CaMgSnO4 [P21/c], (100) surface, from the bulk band edges
functional: ML-DFT-HSE06
ionization energy: 6.29 eV

Sr2Mg4Ge3Bi [P-4m2]
functional: ML-DFT-r2SCAN
predicted bandgap energy: 0.00 eV

ZnMnSnS4 [Imma]
functional: ML-DFT-r2SCAN
resistivity ρ at 300 K: 71 μΩ-cm

K2NiF5 [P2_12_12_1]
functional: ML-DFT-HSE06
predicted bandgap energy: 3.39 eV